Machine-learning estimates, not calculations

The Ba–Mg complex (Ba_Ti–Mg_Sr) in tetragonal SrTiO₃ was studied in ML-predicted hybrid DFT (HSE06), where its binding energy (positive if they attract) (Ba_Ti(-2) + Mg_Sr(0) → Ba_Ti–Mg_Sr(-2)) equals 0.43 eV. The Al–Be complex (Al_Hf–Be_Zr) in ordered Hf₀.₅Zr₀.₅O₂ [Pc, No. 7] (ordered alloy structure) was studied in surrogate hybrid DFT (HSE06), where its binding energy (positive if they attract) (Fermi level at the conduction band's bottom) equals 0.04 eV. The Fe–Mn complex (Feᵢ–Mnᵢ) in α-Ge was studied in estimated hybrid DFT (HSE06), where its binding energy (positive if they attract) (Fe_i(0) + Mn_i(+1) → Fe_i–Mn_i(+1)) equals 0.59 eV. The Ca–Mg complex (Ca_Ga–Mg_Ga) in monoclinic Ga₂O₃ was studied in estimated hybrid DFT (HSE06), where its binding energy (positive if they attract) (Ca_Ga(-1) + Mg_Ga(-1) → Ca_Ga–Mg_Ga(-2)) equals -0.47 eV.